Compound & Method & Remark & p-type SBH [eV] \\
\hline
LaIr$_{5}$/AlGaN$_{2}$(0001) metal-semiconductor junction & ML-r²SCAN with HSE06 band edges & this method failed a lab check & 2.5 \\